Zr solute in Ta at 600 K by ML-r²SCAN -> grain-boundary segregation free energy ΔG_seg -0.53 eV
In solute in Al at 500 K by ML-r²SCAN -> grain-boundary segregation free energy ΔG_seg -0.51 eV
La in Ni at 600 K by ML-r²SCAN -> grain-boundary segregation free energy ΔG_seg -2.20 eV
As solute in Ru at 850 K by ML-r²SCAN -> grain-boundary segregation free energy ΔG_seg -0.93 eV
Pb in Ti at 400 K by ML-r²SCAN -> grain-boundary segregation free energy ΔG_seg -0.36 eV
Ge solute in W at 550 K by ML-r²SCAN -> grain-boundary segregation free energy ΔG_seg -1.52 eV
Ir solute in Al at 700 K by ML-r²SCAN -> grain-boundary segregation free energy ΔG_seg -0.62 eV
Au solute in Cu at 850 K by ML-r²SCAN -> grain-boundary segregation free energy ΔG_seg -0.32 eV
Bi in Rh at 650 K by ML-r²SCAN -> grain-boundary segregation free energy ΔG_seg -0.93 eV
Zr solute in Ir at 500 K by ML-r²SCAN -> grain-boundary segregation free energy ΔG_seg -0.79 eV
H in Mo at 550 K by ML-r²SCAN -> grain-boundary segregation free energy ΔG_seg -0.87 eV
W solute in Pt at 700 K by ML-r²SCAN -> grain-boundary segregation free energy ΔG_seg -0.03 eV
K solute in Pt at 400 K by ML-r²SCAN -> grain-boundary segregation free energy ΔG_seg -1.37 eV
Rh solute in Al at 850 K by ML-r²SCAN -> grain-boundary segregation free energy ΔG_seg -0.51 eV
Sc solute in Mo at 550 K by ML-r²SCAN -> grain-boundary segregation free energy ΔG_seg -0.53 eV
In in Rh at 800 K by ML-r²SCAN -> grain-boundary segregation free energy ΔG_seg -0.52 eV
Mg solute in Ag at 600 K by ML-r²SCAN -> grain-boundary segregation free energy ΔG_seg -0.14 eV
Na solute in Ru at 550 K by ML-r²SCAN -> grain-boundary segregation free energy ΔG_seg -0.95 eV
Na in Al at 800 K by ML-r²SCAN -> grain-boundary segregation free energy ΔG_seg -0.76 eV
B solute in Ni at 600 K by ML-r²SCAN -> grain-boundary segregation free energy ΔG_seg -1.62 eV
Al solute in Ta at 700 K by ML-r²SCAN -> grain-boundary segregation free energy ΔG_seg -0.63 eV
Ta solute in Au at 550 K by ML-r²SCAN -> grain-boundary segregation free energy ΔG_seg -0.16 eV
Se in Ti at 650 K by ML-r²SCAN -> grain-boundary segregation free energy ΔG_seg -0.58 eV
Re solute in Al at 700 K by ML-r²SCAN -> grain-boundary segregation free energy ΔG_seg -0.29 eV
Se solute in Pd at 400 K by ML-r²SCAN -> grain-boundary segregation free energy ΔG_seg -0.80 eV
Hg solute in Pd at 750 K by ML-r²SCAN -> grain-boundary segregation free energy ΔG_seg -0.22 eV
Ge solute in Cu at 550 K by ML-r²SCAN -> grain-boundary segregation free energy ΔG_seg -0.39 eV
F solute in Pt at 700 K by ML-r²SCAN -> grain-boundary segregation free energy ΔG_seg -0.61 eV
Zr solute in Ti at 900 K by ML-r²SCAN -> grain-boundary segregation free energy ΔG_seg -0.16 eV
Ba solute in Al at 500 K by ML-r²SCAN -> grain-boundary segregation free energy ΔG_seg -2.25 eV
Re in Al at 650 K by ML-r²SCAN -> grain-boundary segregation free energy ΔG_seg -0.29 eV